# Learned estimates of DFT results for materials that may not exist

ML-r2SCAN+rVV10 run on In₂O₃–P₂O₅ glass (82 mol% In₂O₃, 18 mol% P₂O₅) (remark: a learned potential made the glass) finished: formation energy per atom = -2.0 eV/atom
ML-r2SCAN+rVV10 run on Si₀.₉Mg₀.₁O₁.₅₃N₀.₂₅ glass (remark: a learned potential made the glass) finished: formation energy per atom = -2.6 eV/atom
ML-r2SCAN+rVV10 run on amorphous Al49Si26Y25 oxide (remark: a learned potential made the glass) finished: formation energy per atom = -3.3 eV/atom
ML-r2SCAN+rVV10 run on Ca₃₃Si₃₆C₃₁ glass (at.%, 2.716 g/cc) (remark: a learned potential made the glass) finished: formation energy per atom = -0.1 eV/atom
ML-r²SCAN run on amorphous Co79Fe9B12 (remark: a learned potential made the glass) finished: formation energy per atom = 0.1 eV/atom
ML-r2SCAN+rVV10 run on Ge₁₅Sb₃₇Se₄₈ glass (at.%) (remark: a learned potential made the glass) finished: formation energy per atom = -0.1 eV/atom
ML-r2SCAN+rVV10 run on SiO₂–BaO glass (84 mol% SiO₂, 16 mol% BaO) (remark: a learned potential made the glass) finished: formation energy per atom = -3.0 eV/atom
ML-r2SCAN+rVV10 run on B₆₄H₂₃Si₁₃ glass (2.753 g/cc) (remark: a learned potential made the glass) finished: formation energy per atom = 0.3 eV/atom
ML-r2SCAN+rVV10 run on amorphous Ge75Bi14Al11 oxide (remark: a learned potential made the glass) finished: formation energy per atom = -1.8 eV/atom
ML-r2SCAN+rVV10 run on amorphous B61Ni39 oxynitride with 45% N (remark: a learned potential made the glass) finished: formation energy per atom = -1.4 eV/atom
ML-r2SCAN+rVV10 run on Te₅₉S₄₁ glass (at.%) (remark: a learned potential made the glass) finished: formation energy per atom = 0.1 eV/atom
ML-r2SCAN+rVV10 run on Si₀.₅₆Y₀.₄₄O₀.₂₃N₁.₀₄ glass (remark: a learned potential made the glass) finished: formation energy per atom = -1.8 eV/atom
ML-r2SCAN+rVV10 run on SnO₂-In₂O₃-Ga₂O₃ glass (molar ratio 61.1:22.9:16) (remark: a learned potential made the glass) finished: formation energy per atom = -1.8 eV/atom
ML-r2SCAN+rVV10 run on In₂O₃–HfO₂–Ga₂O₃–ZnO glass (49.6 mol% In₂O₃, 33.6 mol% HfO₂, 10.4 mol% Ga₂O₃, 6.4 mol% ZnO) (remark: a learned potential made the glass) finished: formation energy per atom = -2.3 eV/atom
ML-r2SCAN+rVV10 run on Mg₃₀B₁₁N₃₄H₂₅ glass (at.%, 2.541 g/cc) (remark: a learned potential made the glass) finished: formation energy per atom = -0.8 eV/atom
ML-r2SCAN+rVV10 run on W₆Si₆₄H₃₀ glass (at.%, 2.213 g/cc) (remark: a learned potential made the glass) finished: formation energy per atom = 0.2 eV/atom
ML-r²SCAN run on non-crystalline Fe₄₀Zr₂₉Cu₁₉Si₁₂ (at.%) (remark: a learned potential made the glass) finished: formation energy per atom = -0.1 eV/atom
ML-r2SCAN+rVV10 run on Al₂O₃–Y₂O₃–ZrO₂–SiO₂ glass (58.1 mol% Al₂O₃, 12.8 mol% Y₂O₃, 20.5 mol% ZrO₂, 8.5 mol% SiO₂) (remark: a learned potential made the glass) finished: formation energy per atom = -3.4 eV/atom
ML-r2SCAN+rVV10 run on amorphous Zn26H22Si52 at 2.391 g/cm³ (remark: a learned potential made the glass) finished: formation energy per atom = 0.2 eV/atom
ML-r2SCAN+rVV10 run on Al₂O₃–Ta₂O₅ glass (78 mol% Al₂O₃, 22 mol% Ta₂O₅) (remark: a learned potential made the glass) finished: formation energy per atom = -3.2 eV/atom
ML-r2SCAN+rVV10 run on SiO₂–GeO₂–TiO₂ glass (67 mol% SiO₂, 22 mol% GeO₂, 11 mol% TiO₂) (remark: a learned potential made the glass) finished: formation energy per atom = -2.7 eV/atom
ML-r2SCAN+rVV10 run on amorphous Zn23Sn14Se63 (remark: a learned potential made the glass) finished: formation energy per atom = -0.4 eV/atom
ML-r2SCAN+rVV10 run on B₂O₃–CaO–La₂O₃ glass (43 mol% B₂O₃, 43.8 mol% CaO, 13.3 mol% La₂O₃) (remark: a learned potential made the glass) finished: formation energy per atom = -3.1 eV/atom
ML-r2SCAN+rVV10 run on Nb₂O₅–Ga₂O₃–In₂O₃–GeO₂ glass (50.9 mol% Nb₂O₅, 19.1 mol% Ga₂O₃, 11.8 mol% In₂O₃, 18.2 mol% GeO₂) (remark: a learned potential made the glass) finished: formation energy per atom = -2.5 eV/atom